ML-DFT-r2SCAN gives Nb$_2$InSrO$_6$ in Fm$\bar{3}$m, #225 a predicted band gap of 0.00 eV.
ML-r²SCAN+rVV10 gives monolayer MoSe2 on Zn(0001) a unrelaxed work of separation of 0.46 J/m².
ML-DFT-r2SCAN gives Nb$_6$Mg$_4$SiO$_{21}$ in P$\bar{1}$, #2 a static dielectric constant of 23.3.
ML-DFT-r2SCAN predicts that Nb$_2$Sr$_4$O$_9$ in P$\bar{3}$c1, #165 (remark: without LO-TO splitting) has a highest zone-center phonon of 749 cm⁻¹.
ML-DFT-r2SCAN predicts that a neutral O vacancy in BaSiO3 in C2/c (O-rich) has a formation energy of 5.78 eV.
ML-r²SCAN+rVV10 gives amorphous hafnium aluminum zirconium oxynitride (Hf$_{0.59}$Al$_{0.24}$Zr$_{0.17}$O$_{1.102}$N$_{0.519}$) (remark: a learned potential made the glass) a formation energy of -2.93 eV/atom.
ML-DFT-r2SCAN gives Tc and Y on each other's sites in YTc2 in Fd-3m (charge: 0) an energy to exchange two nearby atoms of 2.91 eV.
ML-DFT-r2SCAN gives Al$_2$F$_7$ (01$\bar{1}$2) in R3m, #160 a surface energy of 0.81 J/m².
ML-r²SCAN with HSE06's shift predicts that amorphous Ta$_{0.71}$Si$_{0.19}$Zr$_{0.1}$O$_{2.35}$ (remark: a learned potential made the glass; this method failed a lab check) has a predicted Tauc gap of 4.82 eV.
ML-r²SCAN on a learned potential's paths predicts that vacancy-mediated Lu self-diffusion in Lu$_2$O$_3$ (lutetia) in Pbcn, #60 (ion charge: 3, path: the easiest) has a migration barrier of 2.29 eV.
ML-r²SCAN+rVV10 predicts that GaKRb$_2$As$_2$ in Ibam, #72 has a predicted band gap of 1.00 eV.
ML-r²SCAN+rVV10 predicts that PdMo4WO13 in C2/m has a bulk modulus of 140 GPa.
ML-r²SCAN+rVV10 with HSE06 band edges gives a cubic NaBr (100)/hexagonal Si$_3$N$_4$ (10$\bar{1}$0) heterostructure a valence offset (film less substrate) of -0.77 eV.
ML-DD-r²SCANH with spin-orbit coupling predicts that ThPdSe$_2$ in P3m1, #156 has a predicted band gap of 1.64 eV.
an ML model of a learned potential gives amorphous Ge21As16Ta20Te36Se7 a density of 5.44 g/cm³.
ML-DFT-r2SCAN gives Na$_3$K$_2$Fr$_5$Se$_5$ in P$\bar{1}$, #2 (300 K) an isotopically pure lattice thermal conductivity of 0.42 W/(m K).
ML-r²SCAN+rVV10 gives ZnBa$_4$ in I4/mmm, #139 a predicted band gap of 0.00 eV.
ML-r²SCAN+rVV10 predicts that amorphous silicon calcium oxynitride (Si$_{0.79}$Ca$_{0.21}$O$_{0.283}$N$_{1.004}$) (remark: a learned potential made the glass) has a formation energy of -1.58 eV/atom.
ML-DFT-r2SCAN gives Al$_5$CuTeS$_7$ in P$\bar{3}$m1, #164 a hole mass of 1.38 m_e.
ML-DFT-r2SCAN gives MgCu$_2$ on Si (110) an interface energy of 0.71 J/m².
ML-r²SCAN with hybrid band edges gives a Ge channel with a Hf$_{0.6}$Yb$_{0.4}$O$_{1.8}$ dielectric (remark: a learned potential made the glass; this method failed a lab check) an electron barrier of 2.79 eV.
an ML model of a dielectric-dependent hybrid + spin-orbit coupling predicts that a β-(In$_{0.125}$Ga$_{0.875}$)$_2$O$_3$/β-Al$_{1.25}$In$_{0.5}$Ga$_{0.25}$O$_3$ heterostructure, coherently strained to (001)-oriented β-Al$_{0.75}$Ga$_{1.25}$O$_3$ (remark: this method failed a lab check) has a hole barrier from the first layer into the second of 0.09 eV.
an ML model of a dielectric-dependent hybrid + spin-orbit coupling gives a CaZr$_{0.5}$Sn$_{0.5}$O$_3$/Ba$_{0.5}$Sr$_{0.5}$Sn$_{0.5}$Ti$_{0.5}$O$_3$ heterostructure, coherently strained to (001)-oriented LaAl$_{0.5}$Ga$_{0.5}$O$_3$ (remark: this method failed a lab check) a hole barrier from the first layer into the second of -0.29 eV.
an ML model of a learned potential predicts that amorphous Mg68As19Sr7Al6 oxide has a density of 3.40 g/cm³.
ML-r²SCAN+U predicts that Sr6Mn3SiCl4O8 in P-3m1 has an electron effective mass of 0.59 electron masses.
ML-DFT-r2SCAN predicts that Rh$_6$Lu$_2$C in Fm$\bar{3}$m, #225 has a predicted band gap of 0.00 eV.
ML-r²SCAN with HSE06 band edges gives $\mathrm{O_{i}}$ in FeMn$_2$ZnSm$_2$Ba$_2$O$_{10}$ in P$\bar{4}$m2, #115 (remark: further charges may be stable; 4f levels left out) a transition level above valence band (+1/0) of 0.32 eV.
ML-DD-RSH-CAM with spin-orbit coupling predicts that Mg$_2$CaNa$_2$Si$_2$H$_{10}$ in P$\bar{1}$, #2 has a predicted band gap of 3.15 eV.
ML-DFT-r2SCAN gives $\mathrm{V_{Se}}^{0}$ in Pb$_2$SiSe$_4$ in P2$_1$/c, #14 (selenium chemical potential at its upper limit) a formation energy of 1.96 eV.
ML-r²SCAN+rVV10 with HSE06 band edges gives a cubic CsPbCl$_3$ (110)/orthorhombic Bi$_2$GeO$_5$ (100) heterostructure a valence offset (film less substrate) of 2.50 eV.
ML-DFT-r2SCAN gives the Al$_2$O$_3$–crystalline W$_3$Al interface (remark: a learned potential made the glass; this method failed a lab check) an effective work function of 4.21 eV.
ML-DFT-r2SCAN predicts that Ta$_4$Ag$_3$LiO$_{12}$ in Pm, #6 has an electronic permittivity of 5.60.